crystal & symmetry & case & method & result \\
\hline
monoclinic Mg$_2$Si$_3$O$_8$ & C2/m, no. 12 & temperature: 300 & ML-r2SCAN meta-GGA & average lattice thermal conductivity κ$_L$ at 300 K without isotope scattering (Boltzmann transport equation, r2SCAN) 19.7 W/m·K \\
orthorhombic Ta$_2$Pt$_3$Se$_8$ & Pbam, no. 55 & - & ML-r²SCAN+rVV10 & average lattice thermal conductivity κ$_L$ at 300 K without isotope scattering (Boltzmann transport equation, r2SCAN) 8.9 W/m·K \\
orthorhombic K$_2$SbIr & P2$_1$2$_1$2$_1$, no. 19 & temperature: 300 & ML-r2SCAN meta-GGA & average lattice thermal conductivity κ$_L$ at 300 K without isotope scattering (Boltzmann transport equation, r2SCAN) 0.63 W/m·K \\
tetragonal ordered Mg$_{0.25}$Hg$_{0.5}$Zn$_{0.25}$Te & I$\bar{4}$2m, no. 121 & temperature: 300 & ML-r²SCAN+rVV10 & average lattice thermal conductivity κ$_L$ at 300 K without isotope scattering (Boltzmann transport equation, r2SCAN) 0.93 W/m·K \\
tetragonal Ba$_2$CuO$_3$ & P4/nmm, no. 129 & at T = 300 K & ML-r2SCAN meta-GGA & isotopically pure lattice thermal conductivity 5.1 W/m·K \\
K2LiAsO4 & Pbca & at 300 K & ML-r2SCAN meta-GGA & isotopically pure lattice thermal conductivity 0.87 W/m·K \\
monoclinic Zr$_2$SnPt$_3$O$_{12}$ & C2, no. 5 & - & ML-r2SCAN meta-GGA & average lattice thermal conductivity κ$_L$ at 300 K without isotope scattering (Boltzmann transport equation, r2SCAN) 16.5 W/m·K \\
rhombohedral Sr$_3$Hf$_5$Si$_3$Sn$_4$O$_{27}$ & R$\bar{3}$m, no. 166 & - & ML-r2SCAN meta-GGA & average lattice thermal conductivity κ$_L$ at 300 K without isotope scattering (Boltzmann transport equation, r2SCAN) 2.35 W/m·K \\
Ga3Co9Ni8O32 & Pmc21 & at 300 K & ML-r²SCAN+U & isotopically pure lattice thermal conductivity 19.5 W/m·K \\
orthorhombic SrZnS$_2$ & Cmc2$_1$, no. 36 & at T = 300 K & ML-r2SCAN meta-GGA & isotopically pure lattice thermal conductivity 2.10 W/m·K \\
monoclinic SnAsSe & C2/m, no. 12 & at T = 300 K & ML-r²SCAN+rVV10 & isotopically pure lattice thermal conductivity 4.7 W/m·K \\
CuMg2AlSe4 & I-42m & temperature: 300 & ML-r2SCAN meta-GGA & average lattice thermal conductivity κ$_L$ at 300 K without isotope scattering (Boltzmann transport equation, r2SCAN) 5.7 W/m·K \\
monoclinic Lu$_2$MgMnO$_6$ & P2$_1$/c, no. 14 & at T = 300 K & ML-r²SCAN+U & isotopically pure lattice thermal conductivity 6.1 W/m·K \\
monoclinic AgSnAuSeS$_3$ & P2$_1$/c, no. 14 & - & ML-r2SCAN meta-GGA & average lattice thermal conductivity κ$_L$ at 300 K without isotope scattering (Boltzmann transport equation, r2SCAN) 1.57 W/m·K \\
orthorhombic K$_3$VFeCuO$_6$ & Pnma, no. 62 & at T = 300 K & ML-r²SCAN+U & isotopically pure lattice thermal conductivity 1.25 W/m·K \\
CaTl2S4 & P21/m & - & ML-r2SCAN meta-GGA & average lattice thermal conductivity κ$_L$ at 300 K without isotope scattering (Boltzmann transport equation, r2SCAN) 0.75 W/m·K \\
Sc2TeS2 & Immm & - & ML-r2SCAN meta-GGA & average lattice thermal conductivity κ$_L$ at 300 K without isotope scattering (Boltzmann transport equation, r2SCAN) 6.3 W/m·K \\
rhombohedral magnesium orthotellurate (Mg$_3$TeO$_6$) & R$\bar{3}$, no. 148 & at T = 300 K & ML-r²SCAN+U & isotopically pure lattice thermal conductivity 8.2 W/m·K \\
hexagonal Gd$_3$CuGeS$_7$ & P6$_3$, no. 173 & at T = 300 K & ML-r2SCAN meta-GGA & isotopically pure lattice thermal conductivity 2.13 W/m·K \\
IrOs2SbTe5 & Pnma & at 300 K & ML-r2SCAN meta-GGA & isotopically pure lattice thermal conductivity 12.5 W/m·K \\
triclinic YAgW$_2$O$_8$ & P$\bar{1}$, no. 2 & at T = 300 K & ML-r2SCAN meta-GGA & isotopically pure lattice thermal conductivity 1.57 W/m·K \\
monoclinic Nd$_2$O$_2$(SO$_4$) & C2/c, no. 15 & at T = 300 K & ML-r2SCAN meta-GGA & isotopically pure lattice thermal conductivity 4.0 W/m·K \\
InGe3B12 & C2/m & temperature: 300 & ML-r²SCAN+rVV10 & average lattice thermal conductivity κ$_L$ at 300 K without isotope scattering (Boltzmann transport equation, r2SCAN) 13.6 W/m·K \\
orthorhombic ordered MgSn$_{0.5}$Ge$_{0.5}$N$_2$ & Pmn2$_1$, no. 31 & - & ML-r2SCAN meta-GGA & average lattice thermal conductivity κ$_L$ at 300 K without isotope scattering (Boltzmann transport equation, r2SCAN) 57 W/m·K \\